C$_{18}$H$_{17}$ClO$_2$S [P$\bar{1}$] by ML-r2SCAN+rVV10 -> ΔH$_f$ -0.1 eV/atom